Machine-learning estimates, not calculations

HfO2 (Pca21), Cd on Hf's site next to Lu on Hf's site
functional: ML-estimated HSE06
remark: shallow levels aren't counted
transition level above valence band (0/-1): 0.88 eV

3C-SiC, N at an interstitial site and B substituting for Si side by side
functional: ML-estimated HSE06
fixed-charge binding energy (q = 0): 2.3 eV